Estimated by a model fitted to DFT

compound	functional	remark	interfacial work of separation [J m⁻²]
cubic MgPd (111) grown on cubic Laves phase YRh2 (100)	ML-predicted r2SCAN+rVV10	-	2.94
tetragonal AgGaS2 (101) grown on tetragonal FeGa3 (101)	ML-predicted r2SCAN+rVV10	-	1.36
Au(001) on ReB2(11−20) (rhenium diboride structure)	ML-predicted r2SCAN+rVV10	this method has passed no lab check, and failed one on pairs that react	3.11
tetragonal Ba2CaWO6 (101) grown on hexagonal LiO (10-10)	ML-predicted r2SCAN+rVV10	-	1.15
R-3m RbHoSe2(10-14) on R-3m RbDyO2(10-14)	ML-predicted r2SCAN+rVV10	-	0.66
P4/mmm FeNi(100) on I-42d CdSnP2(101)	ML-predicted r2SCAN+rVV10	this method failed a lab check: work of separation	2.45
P63/mmc Zr(10-10) on Cmc21 K2Se3(110)	ML-predicted r2SCAN+rVV10	this method failed a lab check: work of separation	2.72
Fm-3m Pd(110) on Cmcm YGe3(001)	ML-predicted r2SCAN+rVV10	-	3.68
NaCl-type TbAs (100) grown on monoclinic Gd3BiO3 (20-1)	ML-predicted r2SCAN+rVV10	this method failed a lab check: work of separation	1.02
β-Zr2N2S (0001) grown on orthorhombic SrCaSi (001)	ML-predicted r2SCAN+rVV10	-	1.05
cubic YIr2 (111) grown on monoclinic MgV2O6 (10-1)	ML-predicted r2SCAN+rVV10	this method failed a lab check: work of separation	2.12
cubic InP (111)A grown on hexagonal CaIn2P2 (0001)	ML-predicted r2SCAN+rVV10	-	1.38